Compound & Functional & Estimated first layer's gap [eV] \\
\hline
Si0.375Ge0.625/Si on GaAs(001) & ML-HSE06 + spin-orbit coupling & 0.88 \\
interface of CdSe$_{0.8125}$S$_{0.1875}$ with InP$_{0.75}$As$_{0.25}$, (001) orientation, at the in-plane lattice constant of InAs & ML-HSE06 + spin-orbit coupling & 1.43 \\
interface of Sn$_{0.09375}$Ge$_{0.90625}$ with Ga$_{0.375}$Al$_{0.625}$As, (110) orientation, at the in-plane lattice constant of Ge & ML-HSE06 + spin-orbit coupling & 0.363 \\
interface of Ga$_{0.6875}$In$_{0.3125}$As with In$_{0.875}$Ga$_{0.125}$As$_{0.4375}$P$_{0.5625}$, (001) orientation, at the in-plane lattice constant of GaAs & ML-HSE06 + spin-orbit coupling & 0.87 \\
Cd0.6875Mg0.3125S0.4375Se0.5625/In0.9375Al0.0625P on GaAs(001) & ML-HSE06 + spin-orbit coupling & 2.07 \\
interface of AlN with In$_{0.0625}$Al$_{0.5625}$Ga$_{0.375}$N, (10−10) orientation, at the in-plane lattice constant of Al$_{0.1875}$Ga$_{0.8125}$N & ML-HSE06 + spin-orbit coupling & 5.13 \\
interface of Ga$_{0.875}$Al$_{0.125}$Sb with AlSb$_{0.75}$As$_{0.25}$, (110) orientation, at the in-plane lattice constant of MgSe & ML-HSE06 + spin-orbit coupling & 0.64 \\
interface of Ga$_{0.5}$Al$_{0.5}$As with GaP$_{0.6875}$As$_{0.3125}$, (001) orientation, at the in-plane lattice constant of GaAs & ML-HSE06 + spin-orbit coupling & 1.96 \\
In0.3125Al0.3125Ga0.375As0.25Sb0.75/GaAs0.375Sb0.625 on GaSb(001) & ML-HSE06 + spin-orbit coupling & 0.75 \\
Si/Si0.96875Ge0.03125 on Si0.75Ge0.25(001) & ML-HSE06 + spin-orbit coupling & 0.97 \\
interface of In$_{0.75}$Ga$_{0.25}$As$_{0.625}$Sb$_{0.375}$ with Al$_{0.5625}$In$_{0.4375}$Sb, (001) orientation, at the in-plane lattice constant of GaSb & ML-HSE06 + spin-orbit coupling & 0.137 \\
In0.5625Al0.4375As0.75Sb0.25/MgS0.4375Se0.5625 on InAs0.625P0.375(001) & ML-HSE06 + spin-orbit coupling & 0.94 \\